# Machine-learning estimates

At the ML-r2SCAN+rVV10 with HSE06 band edges level, P-3m1 SrZn2As2(0001) on R-3m NaInS2(10-14) shows a valence offset (film less substrate) of 2.08 eV.